Estimates for ideal, clean interfaces

Compound; Method; Remark; Interfacial work of separation [J m⁻²]
Pd3S (110) on top of Rh2O3 (100); ML-r2SCAN+rVV10; this method failed a lab check: work of separation; 1.87
RbLuSe2 (10-14) on top of BiGaO3 (001); ML-r2SCAN+rVV10; -; 0.71
InP (110) on top of Sr2Nb2O7 (010); ML-r2SCAN+rVV10; -; 0.82
TaNi2 (001) on top of YZn (110); ML-r2SCAN+rVV10; -; 3.68
WB2 (10-12) on top of SrSn (010); ML-r2SCAN+rVV10; -; 1.59
P4/mmm FePt(101) on Pm-3m VRh3(100); ML-r2SCAN+rVV10; -; 4.79
Au (111)/Al2SiO5 (101) (andalusite type) interface; ML-r2SCAN+rVV10; this method failed a lab check: a work of adhesion's change between two substrates; 0.45
AlGaAs2 (100) [zincblende (110)] on top of CdTe (110); ML-r2SCAN+rVV10; -; 0.53
MnPS3 (001) on top of Na2S (111); ML-r2SCAN+rVV10; -; 0.26
Ca3SiO (100) on top of ScPdSb (110); ML-r2SCAN+rVV10; -; 1.6
Ag2BaSnS4 (100) on top of BeTe (111)B; ML-r2SCAN+rVV10; -; 0.78
Fm-3m SnF3(100) on Pn-3m Cu2O(110); ML-r2SCAN+rVV10; -; 0.54
RbO (011) on top of ferroelectric orthorhombic HfO2 (210); ML-r2SCAN+rVV10; -; 1.4
Fm-3m PtIn2(110) on Pnma LaCrO3(100); ML-r2SCAN+rVV10; this method failed a lab check: work of separation; 1.25
Nb3Si2 (100) on top of Zr3AlN (021); ML-r2SCAN+rVV10; -; 3.7
LaGa2 (0001) on top of Na2Te (111); ML-r2SCAN+rVV10; this method failed a lab check: work of separation; 0.6
t-HfO2 (100) on top of CaWO4 (001); ML-r2SCAN+rVV10; -; 0.86
Ca (111) on top of YGe (111); ML-r2SCAN+rVV10; -; 1.42
TiGa3 (001) on top of SrCuAs (10-10); ML-r2SCAN+rVV10; this method failed a lab check: work of separation; 1.61
WSi2 (001) on top of ErMg (100); ML-r2SCAN+rVV10; -; 3.73
Zr2Se (110) on top of LaZn (110); ML-r2SCAN+rVV10; -; 2.05
RuAl (111) on top of Sb2Te (0001); ML-r2SCAN+rVV10; -; 3.47
In(101) on SrMoO4(112) (scheelite structure); ML-r2SCAN+rVV10; this method failed a lab check: a work of adhesion's change between two substrates; 0.48
Pm-3m TiIr3(110) on Fd-3m NdPt2(110); ML-r2SCAN+rVV10; -; 4.57
NbAs2 (10-1) on top of Ti5Se4 (110); ML-r2SCAN+rVV10; -; 1.02
Pd (100) on top of TiO (20-1); ML-r2SCAN+rVV10; -; 3.7
Hf (10-11) on top of InGaAs2 (100) [zincblende (110)]; ML-r2SCAN+rVV10; this method failed a lab check: work of separation; 2.58
MgCu2 (111) on top of TlSbTe2 (0001); ML-r2SCAN+rVV10; this method failed a lab check: work of separation; 0.95
Pd(111) on B-ended HfB2(0001) (aluminium diboride structure); ML-r2SCAN+rVV10; this method has passed no lab check, and failed one on pairs that react; 4.58
Ga (010)/WB (112) (α-MoB type) interface; ML-r2SCAN+rVV10; this method has passed no lab check, and failed one on pairs that react; 2.5
P6422 TaSi2(10-10) on I4/mmm Mn2Au(001); ML-r2SCAN+rVV10; -; 3.49
Sc5Ge3 (10-10) on top of BAs (110); ML-r2SCAN+rVV10; this method failed a lab check: work of separation; 2.6